## Ga5Ge18Te51Se26 glass (at.%)
ML-r²SCAN+D3 results
remark: a learned potential made the glass
estimated band gap E_g excluding band-tail states: 1.10 eV